Rough figures, taken from calculations and perturbed at random.

The value we adopt for the approximate HSE06 bulk-to-interface segregation energy ΔE_seg (Si0.25Ge0.75 bulk reference) of interstitial hydrogen at the interface of germanium grown on (001)-oriented Si0.25Ge0.75 (1.59×10¹⁴/cm²) (remark: the alloy is an ordered stand-in) is about 0.10 eV.
We report the approximate r2SCAN segregation energy relative to bulk germanium for indium substituted for germanium or silicon at the interface of Ge grown on Si(110) (1.59×10¹⁴/cm²) as 0.03 eV.
Based on approximate HSE06, the segregation energy relative to bulk germanium for Cu as an interstitial at the interface of Ge on Si(111) (1.95×10¹⁴ per cm²) (remark: another sort of site lies lower) is estimated at -0.4 eV.
The approximate HSE06 result for the bulk-to-interface segregation energy ΔE_seg (In0.5Ga0.5P bulk reference) of the In0.5Al0.5P/In0.5Ga0.5P(001) heterostructure with an interfacial P atom replaced by Bi (1.55×10¹⁴/cm²) is about 0.01 eV.
In the case of carbon substituted for germanium or silicon at the interface of Ge grown on Si(001) (0.84×10¹⁴/cm²), the segregation energy relative to bulk germanium from approximate r2SCAN is about -0.5 eV.
According to approximate r2SCAN, the bulk-to-interface segregation energy ΔE_seg (Si0.75Ge0.25 bulk reference) for Bi incorporated on Ge or Si sites at the boundary between the Si0.75Ge0.25 layer and the underlying Si(110) (1.19×10¹⁴/cm²) (remark: the alloy is an ordered stand-in) equals -0.01 eV.
Approximate r2SCAN predicts the bulk-to-interface segregation energy ΔE_seg (GaAs bulk reference) for the Ge-for-Al or Ge-for-Ga substitution at the heterointerface of Al0.25Ga0.75As on (001)-oriented GaAs (0.78×10¹⁴/cm²) to be -0.01 eV.
Checked the approximate HSE06 bulk-to-interface segregation energy ΔE_seg (In0.5Ga0.5P bulk reference) for interstitial Cu at the In0.5Al0.5P/In0.5Ga0.5P(001) interface (1.55×10¹⁴/cm²) and got about -0.1 eV.
Here the bulk-to-interface segregation energy ΔE_seg (Si0.75Ge0.25 bulk reference) for Br as an interstitial at the interface of Si0.75Ge0.25 on Si(001) (1.69×10¹⁴ per cm²) (remark: the alloy is an ordered stand-in) is given by approximate r2SCAN as 0.03 eV.
For reference, the approximate r2SCAN bulk-to-interface segregation energy ΔE_seg (GaAs bulk reference) for Te in place of As or P at the interface of In0.5Ga0.5P on GaAs(001) (0.78×10¹⁴ per cm²) is about -0.07 eV.
The approximate r2SCAN bulk-to-interface segregation energy ΔE_seg (In0.5Al0.5As bulk reference) for S in place of As at the interface of In0.5Al0.5As on In0.5Ga0.5As(001) (1.44×10¹⁴ per cm²) is about 0.0 eV.
Within the approximate r2SCAN approximation, the bulk-to-interface segregation energy ΔE_seg (Si0.75Ge0.25 bulk reference) for interstitial oxygen at the interface of silicon grown on (001)-oriented Si0.75Ge0.25 (1.66×10¹⁴/cm²) (remark: the alloy is an ordered stand-in; a nearly equal site gives another shift) takes the value 0.0 eV.
We consider Br as an interstitial at the interface of Ge on Si(111) (1.95×10¹⁴ per cm²) (remark: another sort of site lies lower), for which the approximate r2SCAN segregation energy relative to bulk germanium is about 0.05 eV.
We consider the Si0.5Ge0.5/Si(001) interface containing Cl interstitials (1.69×10¹⁴/cm²) (remark: the alloy is an ordered stand-in), for which the approximate r2SCAN segregation energy relative to bulk silicon is -0.10 eV.
For the Al0.25Ga0.75As/GaAs(001) heterostructure with an interfacial As atom replaced by Sb (0.78×10¹⁴/cm²), approximate r2SCAN gives the bulk-to-interface segregation energy ΔE_seg (Al0.25Ga0.75As bulk reference) as about -0.11 eV.
Applied to zinc incorporated on aluminum, gallium or indium sites at the interface between In0.5Al0.5As and the In0.5Ga0.5As(001) substrate (0.72×10¹⁴/cm²), approximate r2SCAN gives the bulk-to-interface segregation energy ΔE_seg (In0.5Al0.5As bulk reference) as about -0.12 eV.
In approximate r2SCAN, the segregation energy relative to bulk silicon associated with Se incorporated on Ge or Si sites at the boundary between the Si0.75Ge0.25 layer and the underlying Si(110) (1.19×10¹⁴/cm²) (remark: the alloy is an ordered stand-in) is -0.10 eV.
